Estimates from a network trained on simulations for possibly hypothetical materials (not simulated directly)

Calculations on Cu3Au(111) on BaO(110) (rock salt structure) with ML-r2SCAN+rVV10 with HSE06 band edges yield an E_c − E_F at the interface of 1.08 eV. Calculations on CuPd(110) on a LiYF4(112) substrate with ML-r2SCAN+rVV10 with HSE06 band edges yield an E_c − E_F at the interface of 4.50 eV. With ML-r2SCAN+rVV10 with HSE06 band edges, we obtain for Pd(111) on a Ta3N5(110) substrate an E_c − E_F at the interface of 0.81 eV. Calculations on CuZn(110) on a SrF2(111) substrate with ML-r2SCAN+rVV10 with HSE06 band edges yield an E_c − E_F at the interface of 3.59 eV. Calculations on Bi(0001) on a Ta2O5(110) substrate with ML-r2SCAN+rVV10 with HSE06 band edges yield an E_c − E_F at the interface of 2.15 eV. Calculations on Cu(111) on a SrO(001) substrate with ML-r2SCAN+rVV10 with HSE06 band edges yield an E_c − E_F at the interface of 2.49 eV. Calculations on Ir(111) on a BeO(10−10) substrate with ML-r2SCAN+rVV10 with HSE06 band edges yield an E_c − E_F at the interface of 5.95 eV. With ML-r2SCAN+rVV10 with HSE06 band edges, we obtain for Cu(001) on a Na2O(111) substrate an E_c − E_F at the interface of 2.47 eV. With ML-r2SCAN+rVV10 with HSE06 band edges, we obtain for Pt3Sn(111) on an AlF3(10−10) substrate an E_c − E_F at the interface of 2.71 eV. Calculations on TiN(001) on a Bi2O3(−101) substrate with ML-r2SCAN+rVV10 with HSE06 band edges yield an E_c − E_F at the interface of 0.72 eV. Calculations on Co(0001) on a CaTiO3(100) substrate with ML-r2SCAN+rVV10 with HSE06 band edges yield an E_c − E_F at the interface of 0.17 eV. Calculations on Be(0001) on MgF2(101) (rutile structure) with ML-r2SCAN+rVV10 with HSE06 band edges yield an E_c − E_F at the interface of 3.68 eV. With ML-r2SCAN+rVV10 with HSE06 band edges, we obtain for Mo(110) on a Sn-terminated CaSnO3(010) substrate an E_c − E_F at the interface of 0.72 eV. Calculations on Sb(0001) on a Zr-terminated CaZrO3(010) substrate with ML-r2SCAN+rVV10 with HSE06 band edges yield an E_c − E_F at the interface of 3.02 eV. Calculations on In(101) on a BaO-terminated BaTiO3(001) substrate with ML-r2SCAN+rVV10 with HSE06 band edges yield an E_c − E_F at the interface of 0.76 eV. With ML-r2SCAN+rVV10 with HSE06 band edges, we obtain for Pb(001) on a Ca-terminated CaTiO3(010) substrate an E_c − E_F at the interface of 1.30 eV. With ML-r2SCAN+rVV10 with HSE06 band edges, we obtain for RuAl(110) on a LiF(001) substrate an E_c − E_F at the interface of 5.99 eV. With ML-r2SCAN+rVV10 with HSE06 band edges, we obtain for Mg(0001) on Si3N4(0001) (α-silicon nitride structure) an E_c − E_F at the interface of 3.49 eV. Calculations on Cu(111) on Sr-ended SrZrO3(010) (orthorhombic perovskite structure) with ML-r2SCAN+rVV10 with HSE06 band edges yield an E_c − E_F at the interface of 2.11 eV. With ML-r2SCAN+rVV10 with HSE06 band edges, we obtain for Zr(0001) on a polar orthorhombic hafnia-structured ZrO2(100) substrate an E_c − E_F at the interface of 1.07 eV. With ML-r2SCAN+rVV10 with HSE06 band edges, we obtain for Pd(111) on a BaO-terminated BaSnO3(001) substrate an E_c − E_F at the interface of 0.45 eV. With ML-r2SCAN+rVV10 with HSE06 band edges, we obtain for Rh(111) on a zinc blende-structured SiC(110) substrate an E_c − E_F at the interface of 0.90 eV. Calculations on Pt(001) on a ScN(001) substrate with ML-r2SCAN+rVV10 with HSE06 band edges yield an E_c − E_F at the interface of 0.14 eV. Calculations on W(110) on a diamond-structured C(001) substrate with ML-r2SCAN+rVV10 with HSE06 band edges yield an E_c − E_F at the interface of 4.23 eV. Calculations on Mo(110) on a BaO-terminated BaSnO3(001) substrate with ML-r2SCAN+rVV10 with HSE06 band edges yield an E_c − E_F at the interface of -0.64 eV. Calculations on Zn(0001) on a Ti-terminated PbTiO3(100) substrate with ML-r2SCAN+rVV10 with HSE06 band edges yield an E_c − E_F at the interface of 0.76 eV. Calculations on K(110) on a polar orthorhombic hafnia-structured HfO2(100) substrate with ML-r2SCAN+rVV10 with HSE06 band edges yield an E_c − E_F at the interface of 1.02 eV. Calculations on Bi(0001) on a polar orthorhombic hafnia-structured ZrO2(100) substrate with ML-r2SCAN+rVV10 with HSE06 band edges yield an E_c − E_F at the interface of 1.59 eV. With ML-r2SCAN+rVV10 with HSE06 band edges, we obtain for Cu3Au(111) on ScPO4(100) (zircon structure) an E_c − E_F at the interface of 2.20 eV. With ML-r2SCAN+rVV10 with HSE06 band edges, we obtain for Ir(111) on a zinc blende-structured SiC(110) substrate an E_c − E_F at the interface of 0.90 eV. Calculations on Sb(0001) on a NaCl(001) substrate with ML-r2SCAN+rVV10 with HSE06 band edges yield an E_c − E_F at the interface of 3.45 eV. Calculations on Cd(0001) on an AlF3(10−10) substrate with ML-r2SCAN+rVV10 with HSE06 band edges yield an E_c − E_F at the interface of 1.62 eV.